ML-r2SCAN gives a-Al–Hf–Ge–O (12.4 at.% Al, 12 at.% Hf, 11 at.% Ge and 64.6 at.% O) (remark: a learned potential made the glass) a static dielectric constant of 11.6.
ML-r2SCAN gives Ta<sub>6</sub>NbCrC<sub>8</sub> in #194 an estimated band-gap energy of 0.00 eV.
ML-RPBE predicts that a (001) slab of Cr<sub>3</sub>Be<sub>2</sub>Ge in #123 has an E<sub>ads</sub>(S) from RPBE of -2.35 eV.
ML-r2SCAN predicts that TaRh<sub>5</sub>Ag<sub>6</sub> in #71 has a plasma frequency ω<sub>p</sub> of 3.46 eV.
ML-r2SCAN predicts that K<sub>3</sub>Zn(NbO<sub>3</sub>)F<sub>4</sub> in #15 has an electron effective mass m* of 4.2 mₑ.
ML-r²SCAN+rVV10 predicts that a (10-1) slab of Tm(OH)<sub>2</sub>F in #11 has a surface energy per unit area of 0.75 J m⁻².
ML-r²SCAN with HSE06 band edges gives a MgIn/GaN(000-1) stack (remark: this method failed a lab check) a barrier height Φ<sub>Bn</sub> of 0.40 eV.
ML-r2SCAN predicts that CsRbS in #62 has a high-frequency relative permittivity of 3.50.
ML-r2SCAN predicts that TaCrMo<sub>2</sub> in #123 has a G of 104 GPa.
ML-r²SCAN+rVV10 predicts that C<sub>17</sub>H<sub>18</sub>N<sub>2</sub>S<sub>2</sub> in #2 has an E<sub>form</sub> of -0.02 eV per atom.
ML-r²SCAN+U and HSE06 predicts that NaCsF<sub>4</sub>·H<sub>2</sub>O in #62 has a static ε<sub>r</sub> of 6.50.
ML-r²SCAN, quasi-harmonic to first order predicts that V<sub>2</sub>CrOsSi in #160 has an average linear CTE at 300 K (r2SCAN) of 6.5 ×10⁻⁶ K⁻¹.
ML-r²SCAN+rVV10 gives Fr<sub>2</sub>Rb<sub>3</sub>TlCl<sub>6</sub> in #3 an effective mass of holes of 5.0 mₑ.
ML-HSE06 gives a vanadium-on-aluminum substitution in aluminum monophosphide in #216 (remark: further charges may be stable) a (0/1−) defect level above the top of the valence band of 2.08 eV.
ML-r2SCAN gives CsK2PdCl5 in P4/mbm a static ε<sub>r</sub> of 6.08.
ML-r²SCAN+rVV10 predicts that Ag<sub>3</sub>InS<sub>3</sub> in #14 has an effective mass of holes of 1.04 mₑ.
ML-r²SCAN with HSE06 band edges gives a Mo<sub>3</sub>Si/GaP(001) stack (remark: this method failed a lab check) a barrier height Φ<sub>Bn</sub> of 1.15 eV.
ML-r2SCAN gives Zr<sub>2</sub>CrIr<sub>5</sub>Si<sub>2</sub> in #127 an E<sub>form</sub> of -0.86 eV per atom.
ML-r²SCAN+rVV10 with HSE06 band edges gives Pnma CaZrO3(100) on F-43m GaP(110) a valence-band offset (CaZrO<sub>3</sub> minus GaP) of -3.19 eV.
ML-r²SCAN+rVV10 gives CsBe<sub>2</sub>Cl<sub>5</sub> in #197 an E<sub>form</sub> of -1.90 eV per atom.
ML-r2SCAN predicts that a-Si–Y–Al–O (29.6 at.% Si, 2.7 at.% Y, 1.7 at.% Al and 65.9 at.% O) (remark: a learned potential made the glass) has an estimated E<sub>g</sub> (with band tails) of 5.00 eV.
ML-r²SCAN+rVV10 predicts that a-La–Ti–W–O (13.7 at.% La, 9.8 at.% Ti, 9.1 at.% W and 67.4 at.% O) (remark: a learned potential made the glass) has a density ρ of 5.86 g cm⁻³.
ML-r2SCAN gives YMg9Zn5Pd24 in R-3m an E<sub>form</sub> of -0.59 eV per atom.
ML-r2SCAN predicts that a (10-10) slab of GdTa<sub>3</sub>O<sub>6</sub> in #182 has a surface energy per unit area of 1.97 J m⁻².